Surrogate-model predictions

[ML-predicted DFT-HSE06] C-type Y2O3, yttrium vacancy neighboring zinc incorporated on the yttrium sublattice: binding energy (positive if they attract) (between neutral defects) = 1.36 eV
[ML-estimated DFT-HSE06] baddeleyite-type HfO2, copper incorporated on the hafnium sublattice neighboring cadmium incorporated on the hafnium sublattice (remark: shallow levels aren't counted): transition level above valence band (-3/-4) = 2.52 eV
[ML-predicted DFT-HSE06] α-quartz SiO2, antimony incorporated on the silicon sublattice neighboring lithium incorporated on the silicon sublattice: binding energy (positive if they attract) (between neutral defects) = 4.92 eV
[ML-predicted DFT-HSE06] InGaZnO4 [P2/m, monoclinic], oxygen self-interstitial neighboring scandium incorporated on the gallium sublattice, an ordered alloy (remark: shallow levels aren't counted): transition level above valence band (+1/0) = 0.74 eV
[ML-predicted DFT-HSE06] 4H-SiC, oxygen interstitial neighboring rhenium incorporated on the carbon sublattice: binding energy (positive if they attract) (Fermi level at the valence band's top) = 0.57 eV
[ML-estimated DFT-HSE06] bixbyite Sc2O3 [Ia-3, cubic], interstitial molybdenum diffusion, charge state +6: migration barrier = 2.61 eV
[ML-DFT-r2SCAN] tetragonal SnO [P4/nmm, tetragonal], interstitial carbon diffusion, charge state 0: migration barrier = 1.38 eV
[surrogate DFT-HSE06] c-BN, chlorine interstitial neighboring phosphorus incorporated on the boron sublattice: binding energy (positive if they attract) (P_B(+2) + Cl_i(-1) → P_B–Cl_i(+1)) = 2.48 eV
[ML-predicted DFT-r2SCAN] Si, migration of the Sb_Si–V_Si pair, charge state 0: migration barrier = 1.3 eV
[estimated DFT-HSE06] zinc-blende AlAs [F-43m], Be on Al's site next to interstitial Al (remark: shallow levels aren't counted): transition level above valence band (+2/0) = 1.36 eV
[surrogate DFT-HSE06] monoclinic ZrO2, titanium incorporated on the zirconium sublattice neighboring nickel incorporated on the zirconium sublattice: binding energy (positive if they attract) (Fermi level at mid-gap) = 0.23 eV
[ML-predicted DFT-HSE06] alpha-Al2O3 [R-3c], Sc on Al's site next to Zr on Al's site (remark: shallow levels aren't counted): transition level above valence band (-1/-2) = 7.62 eV
[surrogate DFT-HSE06] c-In2O3, lithium interstitial neighboring lutetium incorporated on the indium sublattice: binding energy (positive if they attract) (Fermi level at mid-gap) = 0 eV
[surrogate DFT-HSE06] hexagonal La2O3 [P-3m1, trigonal], zirconium incorporated on the lanthanum sublattice neighboring magnesium incorporated on the lanthanum sublattice: binding energy (positive if they attract) (Mg_La(-1) + Zr_La(+1) → Mg_La–Zr_La(0)) = 0.38 eV
[ML-predicted DFT-HSE06] MgO, lithium interstitial neighboring sulfur incorporated on the oxygen sublattice: binding energy (positive if they attract) (S_O(0) + Li_i(+1) → S_O–Li_i(+1)) = 0.11 eV
[ML-estimated DFT-r2SCAN] GaN, interstitial niobium diffusion, charge state +4: migration barrier = 1.8 eV